SrBe₃Sb₃ (strontium beryllium antimonide) (space group P6₃/m, hexagonal) was studied in ML-r2SCAN+rVV10, where its reflectance (λ = 633 nm) equals 23.6 %.
Within ML-r²SCAN, Sr2Ir4Zn3Mg (space group P-4m2) is found to have a reflectance (λ = 633 nm) of 59.0 %.
Bi₃O₂S (space group P3̄m1, trigonal) was studied in ML-r2SCAN+rVV10, where its reflectance (λ = 633 nm) equals 30.8 %.
CaIrSb₂ (calcium iridium antimonide) (space group P4/nmm, tetragonal) was studied in ML-r²SCAN, where its reflectance (λ = 633 nm) equals 57.8 %.
Nb12MnAl3 (space group Pmmm) was studied in ML-r²SCAN, where its reflectance (λ = 633 nm) equals 64.1 %.
Within ML-r²SCAN, LaZrRh₂ intermetallic (space group P4/mmm, tetragonal) is found to have a reflectance (λ = 633 nm) of 51.5 %.
LiMnIr₆ intermetallic (space group Fm3̄m, cubic) was studied in ML-r²SCAN, where its reflectance (λ = 633 nm) equals 73.8 %.
Within ML-r²SCAN, Y₆Ge₃SeTe₂ (space group C2/m, monoclinic) is found to have a reflectance (λ = 633 nm) of 36.9 %.
Sr₂RuAu₄Al₃ intermetallic (space group P4̄m2, tetragonal) was studied in ML-r²SCAN, where its reflectance (λ = 633 nm) equals 64.5 %.
Within ML-r²SCAN, Ni₃Cu₂Al₈ intermetallic (space group Cmmm, orthorhombic) is found to have a reflectance (λ = 633 nm) of 47.4 %.
Within ML-r²SCAN, Hg2Nb9N8 (space group R3m) is found to have a reflectance (λ = 633 nm) of 59.5 %.
Within ML-r²SCAN, BaNiAuSi₂ (barium nickel gold silicide) (space group I4̄m2, tetragonal) is found to have a reflectance (λ = 633 nm) of 42.9 %.
ScZr₂Zn intermetallic (space group P4/mmm, tetragonal) was studied in ML-r²SCAN, where its reflectance (λ = 633 nm) equals 58.4 %.
Within ML-r²SCAN, Cu₃Si (tricopper silicide) (space group Pmmn, orthorhombic) is found to have a reflectance (λ = 633 nm) of 43.7 %.
Nb₁₄TiRu intermetallic (space group F222, orthorhombic) was studied in ML-r²SCAN, where its reflectance (λ = 633 nm) equals 62.8 %.
Mg2Zr4Zn13Ru3 (space group Imm2) was studied in ML-r²SCAN, where its reflectance (λ = 633 nm) equals 57.5 %.